Surrogate-model predictions

compound; theory; remark; interfacial work of separation [J m⁻²]
Pbcn MgNb2O6(100) on Pna21 CdP2(110); ML-r2SCAN+rVV10; -; 1.19
fcc cobalt (100) on cubic HoTl (111); ML-r2SCAN+rVV10; -; 2.92
gallium (010) bonded to MnP-structured palladium monosilicide (111); ML-r2SCAN+rVV10; this method has passed no lab check, and failed one on pairs that react; 2.01
α-MoB (001) on hexagonal aluminum diboride (10-11); ML-r2SCAN+rVV10; -; 2.99
fcc silver (111) on cubic iron rhodium (100); ML-r2SCAN+rVV10; -; 2.74
hcp lutetium (0001) on rock-salt lithium iodide (111); ML-r2SCAN+rVV10; this method failed a lab check: work of separation; 0.68
Pm-3m VRh3(110) on P4/mmm CuAu(110); ML-r2SCAN+rVV10; -; 3.66
rock-salt mercury polonide (100) on rhombohedral sodium lutetium sulfide (10-14); ML-r2SCAN+rVV10; this method failed a lab check: work of separation; 0.51
MAX-phase Ti2AlN (0001) on AlB2-type yttrium disilicide (10-10); ML-r2SCAN+rVV10; -; 3.72
hcp osmium (0001) on fcc cobalt (111); ML-r2SCAN+rVV10; -; 5.09
cubic ScPd3 (100) on marcasite-type copper diselenide (101); ML-r2SCAN+rVV10; -; 2.81
tetragonal yttrium disilicide (101) on hexagonal tungsten carbide (10-11); ML-r2SCAN+rVV10; -; 3.2
P63/mmc Os(0001) on P-3m1 CaCd2Sb2(01-11); ML-r2SCAN+rVV10; this method failed a lab check: work of separation; 2.26
orthorhombic ditungsten carbide (101) on cubic YPd3 (110); ML-r2SCAN+rVV10; -; 3.87
Pmmn RuB2(110) on P21/c La2Si2O7(011); ML-r2SCAN+rVV10; this method failed a lab check: work of separation; 0.96
hexagonal niobium disilicide (0001) on rhombohedral cesium dichloroiodide (01-12); ML-r2SCAN+rVV10; this method failed a lab check: work of separation; 1.06